Q: What does ML-r²SCAN+rVV10 give for Ho$_3$AlS$_6$ (space group Cmc2$_1$, no. 36) (T = 300 K)?
A: The isotopically pure lattice thermal conductivity is 4 W/(m K).

Q: What does ML-DFT-r2SCAN give for Mg$_3$Sn$_5$Sb$_{10}$As$_3$ (space group I$\bar{4}$m2, no. 119)?
A: The ω$_p$ is 2.2 eV.